Rough figures, taken from calculations and perturbed at random.

For a system consisting of a complex of substitutional phosphorus on the silicon site and a germanium monovacancy in zincblende Si0.5Ge0.5 (chemically ordered alloy) (remark: P_Si–v_Ge(0) can rearrange into a lower defect; P_Si–v_Ge(-1) can rearrange into a lower defect), the approximate r2SCAN charge-state transition level (0/−) referenced to the VBM is about -0.14 eV.
Applied to substitutional magnesium on the zirconium site in monoclinic zirconium dioxide (P21/c) (remark: the host may rearrange around Mg_Zr(+2); the host may rearrange around Mg_Zr(+1)), approximate HSE06 gives the charge-state transition level (2+/+) referenced to the VBM as about 0.92 eV.
The charge-state transition level (−/2−) referenced to the VBM obtained with approximate r2SCAN for a complex of substitutional silicon on the gallium site and a gallium monovacancy in gallium(III) phosphide (remark: Si_Ga–v_Ga can rearrange into a lower defect) is about 1.0 eV.
The approximate PBE0 charge-state transition level (0/−) referenced to the VBM for a complex of an oxygen antisite on the nitrogen site and an oxygen antisite on the nitrogen site in sinoite (disilicon dinitride oxide) (remark: the host may rearrange around O_N–O_N(0); the host may rearrange around O_N–O_N(-1)) is about 6.08 eV.
Note on C on O's site next to F on O's site in HfO2 (Pca21): charge-state transition level (2+/+) referenced to the VBM with approximate PBE0 is 3.32 eV.
The approximate PBE0 data give the charge-state transition level (0/−) referenced to the VBM for a complex of substitutional lanthanum on the zirconium site and an oxygen monovacancy in m-zirconium dioxide as about 5.03 eV.
What does approximate r2SCAN give for the charge-state transition level (+/0) referenced to the VBM of a complex of a gallium antisite on the arsenic site and substitutional silicon on the arsenic site in gallium(III) arsenide? -0.37 eV.
The approximate r2SCAN functional places the charge-state transition level (0/−) referenced to the VBM for Mn on Al's site in wurtzite AlN (P63mc) at about 2.48 eV.
Checked the approximate PBE0 charge-state transition level (0/−) referenced to the VBM for a complex of substitutional nitrogen on the oxygen site and an oxygen monovacancy in monoclinic hafnia (P21/c) and got 5.10 eV.
The approximate r2SCAN prediction for the charge-state transition level (+/−) referenced to the VBM of F on O's site next to a vacancy of Zr in ZrSiO4 (I41/amd) (remark: the host may rearrange around F_O–v_Zr(+1)) is 0.59 eV.
The table lists the approximate PBE0 charge-state transition level (0/−) referenced to the VBM for a complex of substitutional beryllium on the aluminum site and substitutional zirconium on the aluminum site in aluminum nitride as about 5.73 eV.
Checked the approximate r2SCAN charge-state transition level (+/0) referenced to the VBM for a complex of a substitutional aluminum impurity and a substitutional germanium impurity in carbon (Fd-3m) and got about 2.61 eV.
At the approximate r2SCAN level, the charge-state transition level (0/2−) referenced to the VBM for a complex of substitutional calcium on the aluminum site and substitutional silicon on the aluminum site in α-aluminum oxide (R-3c) is 6.48 eV.
